These calculated values have been blurred a little, so none is exact

- bixbyite In2O3, vacancy of In next to a vacancy of O: approximate HSE06 (remark: the host may rearrange around v_In–v_O(+3); the host may rearrange around v_In–v_O(+2)) charge transition level (+3/+2) below the conduction band minimum 2.09 eV